These notes report only estimates from a machine-learned model of what the named methods would give, not calculations or measurements. Some random noise has been added.

Q: What is the ML-HSE06 binding energy (separated minus paired, all defects neutral) for a pair of adjacent defects in SiGe (F-43m) comprising a single S atom replacing Si and Ag substituting for Si? A: 1.29 eV.
System: the vacancy-centred N2C2V cluster in Si (Fd-3m); functional: ML-HSE06; overall cluster binding energy (all species neutral, positive when more stable than the fully separated parts): 6.7 eV.
ML-HSE06 | interstitial W attached to a vacant site bordered by four S in substitutional positions in germanium | attachment energy (one extra neutral interstitial joining a neutral cluster, positive if bound) | about 2.39 eV
The short answer is that the ML-HSE06 neutral binding energy (referenced to the two isolated neutral defects, positive if pairing is favoured) for Nb at an interstitial site with the Se-on-Si substitution as its nearest neighbour in silicon is 0.81 eV.
Entry for the Li-on-Ge substitution in the first coordination shell of the N-on-Ge substitution in SiGe, ordered as zinc blende (the real alloy is random): ML-HSE06 binding energy (drop in energy from two distant neutral defects to one neutral pair) = 1.6 eV.
At the ML-HSE06 level, the pair binding energy for germanium containing Nb substituting for Ge and the Hf_i defect as nearest neighbours (remark: all defects neutral) is about 1.6 eV.
Turning to the Be3BV complex in germanium, the ML-HSE06 vacancy-dopant cluster binding energy (amount by which the neutral cluster lies below all its isolated neutral parts) amounts to 1.8 eV.
Applied to a single Ag interstitial attached to a vacant site bordered by one P in substitutional positions in Ge (remark: all defects neutral), ML-HSE06 gives the interstitial-to-cluster binding energy as 3.46 eV.
System: an extra F atom between lattice sites next to a single Pt interstitial in germanium; functional: ML-HSE06; binding energy (separated minus paired, all defects neutral): about 1.4 eV.
Estimated pair binding energy for the 1NN complex of In at a site normally held by Ge with Ni at an interstitial site in SiGe (F-43m) (remark: all defects neutral) (ML-HSE06): about 1.15 eV.
For the nearest-neighbour pair of the As-on-Ge substitution and Mg on a host lattice site in Ge (Fd-3m), we find the ML-HSE06 binding energy (energy released when two neutral defects form a neutral pair) to be about 2.30 eV.
Note that the ML-HSE06 neutral-interstitial binding energy for the S_i defect held at a cluster of two Te substituted next to a vacancy in silicon is 3.2 eV.
In the ML-HSE06 description of Pt at a site normally held by Ge adjacent to interstitial Ni in SiGe, ordered as zinc blende (the real alloy is random), the binding energy (neutral pair relative to its separate neutral parts, positive if bound) is 1.6 eV.
Based on ML-HSE06, the interstitial detachment energy (cost of moving the added interstitial far from the cluster, all species neutral) for the complex formed when the F_i defect joins the dopant-decorated vacancy GaV in Ge (Fd-3m) is estimated at about 2.1 eV.
In ML-HSE06, the capture energy (drop in energy on adding one neutral interstitial to the neutral cluster) associated with silicon containing the Cu_i defect attached to the vacancy-dopant cluster Zn4V is 2.16 eV.
For reference, the ML-HSE06 defect-pair binding energy for the first-neighbour pair formed by substitutional Zr and the Pt_i defect in Ge (Fd-3m) (remark: all defects neutral) is 2.5 eV.
In this work, the pair binding strength (energy by which the neutral pair lies below its separate neutral constituents) for a defect pair in Ge with Cl on the Ge sublattice next to one Sr atom in place of a host Ge atom at the ML-HSE06 level is 3.10 eV.
